Estimates from a network trained on simulations for real and hypothetical materials (not first-principles results):

At the ML-r2SCAN level, Pt8Ag3Ga6Mg (space group P2_1/c, monoclinic) shows a lowest bare plasma energy over all polarisations of 4.0 eV.
At the ML-r2SCAN level, Zn2PdSe4 (space group Imma) shows a lowest bare plasma energy over all polarisations of 1.4 eV.